Estimated by a model fitted to DFT

Pb(111) on Y2Si2O7(110) (thortveitite structure) by ML-r2SCAN+rVV10 (remark: this method failed a lab check: a work of adhesion's change between two substrates) → work of separation 0.46 J/m²
Cmcm TiSi2(010) on Pnma Ni2Si(001) by ML-r2SCAN+rVV10 → work of separation 3.68 J/m²
P-62m TaN(11-20) on F-43m AlSb(110) by ML-r2SCAN+rVV10 (remark: this method failed a lab check: work of separation) → work of separation 1.09 J/m²
Ni<sub>3</sub>B(001) (Pnma)/Mo<sub>5</sub>Si<sub>3</sub>(100) (I4/mcm) by ML-r2SCAN+rVV10 → work of separation 5.09 J/m²